Properties predicted by machine learning for known or invented materials (not simulated directly).

We ran ML-DFT (r2SCAN) on the (11-20) facet of rhombohedral NaIO3 (sodium iodate) (R3m) (from the bulk band edges) and found that its E_vac − E_VBM is 6.64 eV.
We ran ML-hybrid DFT (HSE06) on an orthorhombic AgSbOS(130) slab (Pbcm) (from the bulk band edges) and found that its E_vac − E_VBM is 5.72 eV.
We ran ML-hybrid DFT (HSE06) on the (001) facet of orthorhombic K2MoOCl5 (potassium oxopentachloromolybdate(V)) (Pnma) (from the bulk band edges) and found that its E_vac − E_VBM is 7.14 eV.
When a triclinic Ag3SbS4(01-2) slab (P-1) (from the bulk band edges) is calculated with ML-hybrid DFT (HSE06), the E_vac − E_VBM is 6.21 eV.
We ran ML-DFT (r2SCAN) on the (100) surface of AgBi5S8 (C2/m) (from the bulk band edges) and found that its E_vac − E_VBM is 4.83 eV.
When the (100) surface of CdV2O6 (C2/c) (from the bulk band edges) is calculated with ML-DFT (r2SCAN), the E_vac − E_VBM is 8.91 eV.
When a monoclinic Na5InSnTeS5(010) slab (Cc) (from the bulk band edges) is calculated with ML-r2SCAN+rVV10, the E_vac − E_VBM is 5.12 eV.
We ran ML-r2SCAN+rVV10 on the (10-10) facet of hexagonal AlAs (aluminum arsenide) (P6_3mc) (from the bulk band edges) and found that its E_vac − E_VBM is 5.55 eV.